Machine-learning estimates, not calculations

| Crystal | Method | Remark | Result |
|---|---|---|---|
| ScB12 (111)/rhombohedral Al2O3 (01-12) stack | surrogate r2SCAN+rVV10 | this method failed a lab check: work of separation | work of separation (WoS) 1.87 J/m2 |
| ScNi2 (110)/SrPd5 (0001) stack | surrogate r2SCAN+rVV10 | - | work of separation (WoS) 4.35 J/m2 |
| CuGaSe2 (101)/Ba2HfS4 (110) stack | surrogate r2SCAN+rVV10 | - | work of separation (WoS) 0.65 J/m2 |
| C2/c Ta6S(100) on P63/mmc Ti2InN(0001) | surrogate r2SCAN+rVV10 | - | work of separation (WoS) 4.02 J/m2 |
| Co (0001)/C40-structured NbSi2 (11−21) stack | surrogate r2SCAN+rVV10 | this method has passed no lab check, and failed one on pairs that react | interfacial cleavage energy 4.14 J/m2 |
| Tl (0001)/scheelite-structured SrMoO4 (001) stack | surrogate r2SCAN+rVV10 | this method failed a lab check: a work of adhesion's change between two substrates | interfacial cleavage energy 0.41 J/m2 |
| NbRu (101)/Ag (100) stack | surrogate r2SCAN+rVV10 | - | work of separation (WoS) 2.82 J/m2 |
| Pnma SrCaGe(100) on Pnnm FeSe2(010) | surrogate r2SCAN+rVV10 | - | work of separation (WoS) 1.74 J/m2 |
| Fm-3m Ir(100) on R-3m B13C2(01-12) | surrogate r2SCAN+rVV10 | - | work of separation (WoS) 5.96 J/m2 |
| Nb2GaC (0001)/CdTe (111)A stack | surrogate r2SCAN+rVV10 | this method failed a lab check: work of separation | work of separation (WoS) 2.28 J/m2 |
| Cu (110)/P2O5 (100) stack | surrogate r2SCAN+rVV10 | this method failed a lab check: work of separation | work of separation (WoS) 0.4 J/m2 |
| Sr3SnO (100)/CuS2 (100) stack | surrogate r2SCAN+rVV10 | - | work of separation (WoS) 2.02 J/m2 |